Surrogate-model predictions

wurtzite GaN, nearest-neighbor pair of Sn at a Ga site and Sb replacing a Ga atom by ML-predicted HSE06 (remark: shallow levels aren't counted) → thermodynamic +3/+2 level above the valence band 2.84 eV
ferroelectric orthorhombic HfO2, complex of a single N interstitial and interstitial Li at nearest-neighbour separation by estimated HSE06 (remark: shallow levels aren't counted) → ε(0/-2) − E_V 5.57 eV
3C-SiC, one Co atom in an interstitial position and an interstitial Na atom side by side by surrogate HSE06 (remark: shallow levels aren't counted) → location of ε(+3/+2) above the valence band edge 0.19 eV
diamond cubic Si (Fd-3m), tellurium atom occupying a silicon site next to an extra, interstitial manganese atom by surrogate HSE06 (remark: shallow levels aren't counted) → +1/0 thermodynamic level (from VBM) 1.13 eV